Approximate values from a learned model for materials that may not exist (not first-principles results)

| crystal | space group | functional | remark | estimated band-gap energy [eV] |
|---|---|---|---|---|
| NaCuHgHfO4 | P-1, No. 2 | ML-GW (G0W0@r2SCAN) | - | 2.8 |
| Li4BeF6 | Cc, No. 9 | ML-HSE06 | - | 10.1 |
| AlPuO6 | C2, No. 5 | ML-HSE06 | - | 2.8 |
| Sr2Ca2GdH11 | Cm, No. 8 | ML-HSE06 | - | 2.7 |
| Ca5Ga10Sn3As2 | I-42d, No. 122 | ML-HSE06 | - | 0.5 |
| TlZn2InO2(OH)4F2 | P1 | ML-HSE06+D3 | - | 2.9 |
| NbV3Te8 | P-6m2, No. 187 | ML-HSE06 | - | 0.0 |
| Cs6Zr3Zn3P2Se3S11 | Cm | ML-DD-r2SCANH with spin-orbit coupling | - | 2.5 |
| TlSn2Br5 | I4/mcm, No. 140 | ML-HSE06 | - | 3.0 |
| InBiO3 | P21, No. 4 | ML-HSE06 | - | 4.0 |
| LuMgSb2PtPb | P4/nmm, No. 129 | ML-HSE06 | - | 0.0 |
| Pb4C3TiO12 | I4mm, No. 107 | ML-DD-RSH-CAM with spin-orbit coupling | - | 4.8 |
| Ca2SnO4 | I-4 | ML-DD-RSH-CAM | - | 6.0 |
| PdCoPuO6 | P-31c | ML-HSE06 | - | 1.9 |
| Cs8KNa3Li4S8 | P-1 | ML-HSE06 | - | 3.4 |
| Mg2GaPN4 | I-4, No. 82 | ML-DD-r2SCANH with spin-orbit coupling | - | 5.5 |
| Zr2GeO6 | Pbcn, No. 60 | ML-G0W0 with spin-orbit coupling | - | 6.0 |
| Cu2GaAlSeS3 | P1 | ML-HSE06 | - | 2.5 |
| NiMgGeO4 | Imma, No. 74 | ML-HSE06 | - | 3.9 |
| Sr6Ca8DyAgSn | R-3m, No. 166 | ML-HSE06 | 4f levels left out | 0.0 |
| Ca2Cu3O5 | Immm | ML-HSE06 | - | 2.6 |
| Ag2CdSnO2S2 | Pc, No. 7 | ML-G0W0 with spin-orbit coupling | - | 1.2 |
| Sr2YNiO6 | I4/m, No. 87 | ML-HSE06 | - | 1.7 |
| Ti5O6Se4 | I4/mmm, No. 139 | ML-HSE06 | - | 0.4 |